| crystal | symmetry | method | estimated bandgap energy [eV] |
|---|---|---|---|
| Fe3Pb2Ta6O24Te | P1 | ML-r2SCAN+U | 1.01 |